Estimated by a model fitted to DFT

Formula & Functional & Remark & W$_{sep}$ [J m-2] \\
\hline
AuSn(0001)/WC(11$\bar{2}$0) interface & ML-predicted r²SCAN+rVV10 & - & 2.81 \\
NiGe(011)/NbAs(001) interface & ML-predicted r²SCAN+rVV10 & - & 3.66 \\
VN(100)/Ti$_{2}$AlN(0001) interface & ML-predicted r²SCAN+rVV10 & - & 4.23 \\
BaNbO$_{3}$(111)/InGaO$_{3}$(0001) interface & ML-predicted r²SCAN+rVV10 & this method failed a lab check: work of separation & 3.14 \\
Mo(110)/Ti(0001) interface & ML-predicted r²SCAN+rVV10 & - & 5.56 \\
BaF$_{2}$(111)/CuBS$_{2}$(103) interface & ML-predicted r²SCAN+rVV10 & - & 0.41 \\
LaNi$_{2}$(111)/Pt$_{2}$Te$_{3}$(0001) interface & ML-predicted r²SCAN+rVV10 & - & 1.65 \\
PdTe(10$\bar{1}$1)/PtSb(10$\bar{1}$0) interface & ML-predicted r²SCAN+rVV10 & - & 1 \\
TaB(001)/Ta$_{2}$Ni(110) interface & ML-predicted r²SCAN+rVV10 & - & 5.85 \\
Hf$_{3}$AlN(001)/TaS$_{2}$(0001) interface & ML-predicted r²SCAN+rVV10 & - & 2.74 \\
trigonal GeO$_{2}$(01$\bar{1}$1)/Cu$_{2}$ZnSiS$_{4}$(010) interface & ML-predicted r²SCAN+rVV10 & - & 0.77 \\
P4/nmm NdOBr(001) on P-43m Cu3NbSe4(100) & ML-predicted r²SCAN+rVV10 & - & 0.48 \\
Co$_{2}$MnSn(111)/NiS(11$\bar{2}$0) interface & ML-predicted r²SCAN+rVV10 & - & 2.93 \\
Pm-3m Cu3Au(100) on Imm2 Cu2GeTe3(101) & ML-predicted r²SCAN+rVV10 & - & 1.76 \\
bcc W(110)/Pb$_{3}$O$_{4}$(110) interface & ML-predicted r²SCAN+rVV10 & this method failed a lab check: work of separation & 2.4 \\
trigonal La$_{2}$O$_{3}$(0001)/Lu$_{2}$Si$_{2}$O$_{7}$(110) interface & ML-predicted r²SCAN+rVV10 & - & 1.46 \\